Surrogate-model predictions

1. rhombohedral LaAlO3 (R-3c), interstitial C atom immediately neighbouring a single Li atom replacing La: ML-estimated HSE06 binding energy for E_F pinned at mid-gap 2.5 eV
2. cubic In2O3, Si on the In site next to Ti at an In site: ML-HSE06 binding energy for all-neutral constituents -0.03 eV
3. 4H-SiC (P63mc), H_i interstitial beside Pt on the Si site: ML-HSE06 binding energy of the pair in charge state 0 1.78 eV
4. diamond, nearest-neighbor pair of an extra, interstitial Na atom and a V_C vacancy: ML-predicted HSE06 binding energy (positive if they attract) (v_C(-2) + Na_i(+1) → v_C–Na_i(-1)) 6.62 eV
5. rutile TiO2, Sr_Ti-Ta_Ti pair: surrogate HSE06 reaction energy gain for Sr_Ti(-2) + Ta_Ti(+1) → Sr_Ti–Ta_Ti(-1) 0.08 eV
6. tetragonal rutile SnO2, nearest-neighbour configuration of Nb occupying one Sn site and substitutional Nb on the Sn site: ML-HSE06 equilibrium binding energy at the valence band's top -0.18 eV
7. diamond cubic Si (Fd-3m), In on the Si site paired with substitutional Zn on the Si sublattice: ML-estimated HSE06 equilibrium binding energy at the valence band's top 1.47 eV
8. β-Ga2O3, Ga_i defect with an extra Ga atom between lattice sites as its nearest neighbour: ML-HSE06 binding energy (positive if they attract) (Fermi level at the conduction band's bottom) 0.69 eV
9. alpha-quartz GeO2, Fe replacing a Ge atom paired with N on the O site: estimated HSE06 binding energy when E_F lies at the conduction band's bottom -1.09 eV
10. HfZrO4 (Pc), Ta replacing a Hf atom paired with a K atom at an interstitial site, an ordered alloy: ML-predicted HSE06 energy gain upon Ta_Hf(0) + K_i(+1) → Ta_Hf–K_i(+1) 0.21 eV
11. monoclinic HfO2, extra N atom between lattice sites and one Se atom in place of a host O atom side by side: ML-predicted HSE06 binding energy (positive if they attract) (Se_O(+2) + N_i(+2) → Se_O–N_i(+4)) -0.21 eV
12. wurtzite ZnO, Ga on Zn's site next to interstitial Na: ML-predicted HSE06 E_B (neutral) -0.53 eV